ML-r2SCAN with HSE06's shift predicts that amorphous Si–Al–Na–O (22.2 at.% Si, 11.1 at.% Al, 3.7 at.% Na and 63 at.% O) (remark: a learned potential made the glass; this method failed a lab check) has a predicted optical band gap (Tauc) of 6.55 eV.
ML-DFT-LDA predicts that a tetragonal ScMg2Rh(100) slab [P4mm, no. 99] has a surface energy σ of 1.35 J m⁻².